SiC(100) (F-43m)/λ-LaBO3(101) stack
functional: ML-r²SCAN+rVV10 with HSE06 band edges
valence offset (film less substrate): 3.02 eV

Pa-3 SrN2O6(100) on Pm-3m SrMnO3(100)
functional: ML-r²SCAN+rVV10 with HSE06 band edges
valence offset (film less substrate): -1.29 eV

orthorhombic CaSO4(010)/monoclinic Sr2TiO4(10-1) stack
functional: ML-r²SCAN+rVV10 with HSE06 band edges
valence offset (film less substrate): -1.15 eV

orthorhombic LaYO3(100)/cubic Ge(110) stack
functional: ML-r²SCAN+rVV10 with HSE06 band edges
valence offset (film less substrate): -3.64 eV

Pnma La2TiO5(100) on I-42d CuAlSe2(101)
functional: ML-r²SCAN+rVV10 with HSE06 band edges
valence offset (film less substrate): -2.43 eV

tetragonal Ba2ZnN2(101)/orthorhombic PtGeSe(010) stack
functional: ML-r²SCAN+rVV10 with HSE06 band edges
valence offset (film less substrate): 0.45 eV

I-42m Cu2CdSnS4(001) on Pmc21 AlInN2(100) [wurtzite (11-20)]
functional: ML-r²SCAN+rVV10 with HSE06 band edges
valence offset (film less substrate): 0.23 eV

rhombohedral AgScO2(01-12)/tetragonal CaO2(001) stack
functional: ML-r²SCAN+rVV10 with HSE06 band edges
valence offset (film less substrate): 0.72 eV

tetragonal CuInS2(110)/hexagonal GaN(11-20) stack, coincidence cell 3
functional: ML-r²SCAN+rVV10 with HSE06 band edges
valence offset (film less substrate): 1.08 eV

Fm-3m SrS(100) on P212121 Ag2GeO3(001)
functional: ML-r²SCAN+rVV10 with HSE06 band edges
valence offset (film less substrate): 0.01 eV

hexagonal MoTe2(0001)/hexagonal BaNiO3(10-10) stack
functional: ML-r²SCAN+rVV10 with HSE06 band edges
valence offset (film less substrate): 0.77 eV

P63mc InN(11-20) on Fm-3m HfO2(111)
functional: ML-r²SCAN+rVV10 with HSE06 band edges
valence offset (film less substrate): 1.48 eV